Surrogate-model predictions

ZrAl3(001)/tetragonal GeO2(100) interface by surrogate r²SCAN+rVV10 (remark: this method failed a lab check: work of separation) -> separation work 2.76 J/m^2
LaCuOS(001)/Si(100) interface by surrogate r²SCAN+rVV10 -> separation work 2.55 J/m^2
Ba(110)/In2O3(11−20) (corundum structure) by surrogate r²SCAN+rVV10 (remark: this method failed a lab check: a work of adhesion's change between two substrates) -> ideal work of separation (W_sep) 2.31 J/m^2
β-W(110)/ScB2(10-11) interface by surrogate r²SCAN+rVV10 -> separation work 4.24 J/m^2
Er(0001)/Sr2Si(100) interface by surrogate r²SCAN+rVV10 (remark: this method failed a lab check: work of separation) -> separation work 1.26 J/m^2
BaMoO4(001)/cubic LaAlO3(110) interface by surrogate r²SCAN+rVV10 -> separation work 1.14 J/m^2
NbC(100)/NbB(111) interface by surrogate r²SCAN+rVV10 -> separation work 3.3 J/m^2
BaAg5(10-10)/Nb(110) interface by surrogate r²SCAN+rVV10 -> separation work 2.51 J/m^2